Neural-network predictions for known or invented materials:

compound & space group & case & functional & remark & result \\
\hline
monoclinic ordered Zn$_{0.5}$Cd$_{0.5}$Te$_{4.5}$Se$_{5.5}$As$_6$ (010) & Cm, #8 & - & ML-RPBE & - & RPBE ΔE$_{ads}$(*H) 0.32 eV \\
rhombohedral Sr$_6$YPrTl$_6$Se$_{18}$ & R$\bar{3}$, #148 & - & ML-HSE06 & - & electronic dielectric constant 7.29 \\
orthorhombic ordered Zr$_{4.5}$Ti$_{1.5}$Ga$_2$Pd & Cmmm, #65 & - & ML-r2SCAN & - & predicted band-gap energy 0.00 eV \\
junction between In$_{0.25}$Al$_{0.625}$Ga$_{0.125}$As and CdS$_{1-x}$Se$_x$ (x = 0.1875) on InP(001) & - & - & ML-HSE06 with spin–orbit coupling & this method failed a lab check & valence-band offset (In$_{0.25}$Al$_{0.625}$Ga$_{0.125}$As minus CdS$_{0.8125}$Se$_{0.1875}$) 1.03 eV \\
PbMgSi2O6 & C2/c & - & ML-r2SCAN & - & CBM effective mass 1.08 mₑ \\
tetragonal Zn$_4$Cd$_{11}$CuSe$_{16}$ & I$\bar{4}$2m, #121 & - & ML-r²SCAN+rVV10 & - & predicted band-gap energy 0.00 eV \\
orthorhombic B$_6$As & Cmcm, #63 & Te$_\text{As}$ & ML-HSE06 & further charges may be stable & transition level ε(+1/0) measured from the VBM 2.95 eV \\
ScTiGe & P4/nmm & (001) surface & ML-RPBE & - & RPBE ΔE$_{ads}$(*C) 2.96 eV \\
tetragonal Ti$_8$ON$_4$ (201) & P$\bar{4}$m2, #115 & - & ML-r2SCAN & - & surface energy γ 2.01 J/m2 \\
monoclinic Co$_6$Sc$_2$MgHf$_3$ & Pc, #7 & - & ML-r2SCAN & - & bare plasma frequency ω$_{pl}$ 3.04 eV \\
hexagonal Sm$_3$NaSiS$_7$ & P6$_3$, #173 & - & ML-r²SCAN and r²SCAN+rVV10 & - & electronic dielectric constant 6.26 \\
tetragonal Cu$_6$HfSi$_2$ & P4/mmm, #123 & - & ML-r2SCAN & - & predicted band-gap energy 0.00 eV \\
Ba3Sr4Fe2O15 & P-1 & (111) surface, from the bulk band edges & ML-r2SCAN & - & ionization energy 3.86 eV \\
amorphous SiO2/HfO2 with an oxide layer of 75% Pa and 25% Ta & - & - & ML-r2SCAN & a learned potential made the glass; this method failed a lab check; the HfO2 is largely crystalline & ΔV$_T$ -0.207 V \\
junction between β-Al$_{1.5}$In$_{0.25}$Ga$_{0.25}$O$_3$ and β-Al$_x$In$_{1-x}$GaO$_3$ (x = 0.5) on β-Al$_{0.5}$In$_{0.5}$GaO$_3$(010) & - & - & an ML model of a dielectric-dependent hybrid with spin–orbit coupling & this method failed a lab check & conduction-band offset (β-Al$_{0.5}$In$_{0.5}$GaO$_3$ minus β-Al$_{1.5}$In$_{0.25}$Ga$_{0.25}$O$_3$) -0.94 eV \\
rhombohedral NiF$_2$ & R3m, #160 & F$_\text{i}$, in the growth regime where the defect forms most readily & ML-r²SCAN with HSE06 band edges & further charges may be stable & midgap formation energy 1.27 eV \\